Estimates for ideal, clean interfaces

Q: What does estimated r2SCAN+rVV10 give for NbRu(110) (P4/mmm)/TaN(100) (Fm-3m)?
A: The work of separation is 3.5 J/m².

Q: What does estimated r2SCAN+rVV10 give for P-31c Ti3O(0001) on P-31m Ta2N(0001)?
A: The work of separation is 6.6 J/m².

Q: What does estimated r2SCAN+rVV10 give for IrGe(001) (Pnma)/HfSi(210) (Pnma)?
A: The work of separation is 2.7 J/m².

Task: estimate the estimated r2SCAN+rVV10 result for YRh$_{2}$(110) (Fd-3m)/ZrB$_{2}$(10-11) (P6/mmm).
Answer: work of separation 4 J/m²

Q: What does estimated r2SCAN+rVV10 give for Ba$_{2}$TiO$_{4}$(10-1) (P2$_{1}$/c)/GaSb(110) (F-43m)?
A: The work of separation is 1 J/m².

Q: What does estimated r2SCAN+rVV10 give for NbP(101) (I4$_{1}$md)/Y$_{5}$Si$_{3}$(10-10) (P6$_{3}$/mcm)?
A: The work of separation is 3 J/m².

Q: What does estimated r2SCAN+rVV10 give for SrZrO$_{3}$(010) (Pnma)/Cu$_{2}$ZnSnSe$_{4}$(100) (I-4)?
A: The work of separation is 0.5 J/m².

Task: estimate the estimated r2SCAN+rVV10 result for Pm-3m YPd3(110) on Fm-3m VN(100).
Answer: work of separation 2.3 J/m²

Q: What does estimated r2SCAN+rVV10 give for the interface between Al(111) and NaTaO$_{3}$(001) (remark: this method failed a lab check: a work of adhesion's change between two substrates)?
A: The work of separation is 1 J/m².

Q: What does estimated r2SCAN+rVV10 give for Pm-3m BaSnO3(100) on Pnma SrHfO3(010)?
A: The work of separation is 3.1 J/m².

Task: estimate the estimated r2SCAN+rVV10 result for K$_{2}$S(110) (Fm-3m)/Ba$_{2}$ZrS$_{4}$(001) (I4/mmm).
Answer: work of separation 0.6 J/m²

Task: estimate the estimated r2SCAN+rVV10 result for Cr(100) (Im-3m)/Cs(111) (Im-3m).
Answer: work of separation 0.5 J/m²

Q: What does estimated r2SCAN+rVV10 give for P6/mmm MgB2(0001) on Im-3m Na(111)?
A: The work of separation is 1.9 J/m².

Q: What does estimated r2SCAN+rVV10 give for NiSb(0001) (P6$_{3}$/mmc)/ThCu$_{2}$P$_{2}$(0001) (P-3m1) (remark: this method failed a lab check: work of separation)?
A: The work of separation is 2.9 J/m².

Q: What does estimated r2SCAN+rVV10 give for Cu(111) on Al-ended Ti3AlC2(0001) (312 MAX structure) (remark: this method has passed no lab check, and failed one on pairs that react)?
A: The work of separation is 3.2 J/m².

Q: What does estimated r2SCAN+rVV10 give for the interface between V(110) and SnO2-terminated BaSnO$_{3}$(001) (remark: this method failed a lab check: a work of adhesion's change between two substrates)?
A: The work of separation is 4.3 J/m².

Task: estimate the estimated r2SCAN+rVV10 result for Im-3m Ta(110) on P63/mmc AuSn(10-11).
Answer: work of separation 3 J/m²

Q: What does estimated r2SCAN+rVV10 give for TiRu(111) (Pm-3m)/Ta$_{2}$GaC(0001) (P6$_{3}$/mmc)?
A: The work of separation is 5.1 J/m².

Q: What does estimated r2SCAN+rVV10 give for Cmcm YSi(111) on Pnma SrHfO3(001) (remark: this method failed a lab check: work of separation)?
A: The work of separation is 1.7 J/m².

Q: What does estimated r2SCAN+rVV10 give for Pbcn MgNb2O6(100) on Pm-3m KMnF3(111)?
A: The work of separation is 1 J/m².

Task: estimate the estimated r2SCAN+rVV10 result for Pm-3n Nb3Te(111) on Pnma Cd2GeAs4(100) (remark: this method failed a lab check: work of separation).
Answer: work of separation 2.8 J/m²

Q: What does estimated r2SCAN+rVV10 give for SnF$_{3}$(100) (Fm-3m)/MoTe$_{2}$(0001) (P6$_{3}$/mmc)?
A: The work of separation is 0.2 J/m².

Q: What does estimated r2SCAN+rVV10 give for I4/mmm TiGa3(112) on Fm-3m LaMg3(110)?
A: The work of separation is 2.1 J/m².

Q: What does estimated r2SCAN+rVV10 give for Pm-3m Mg3NF3(100) on P63mc InN(11-20)?
A: The work of separation is 1.5 J/m².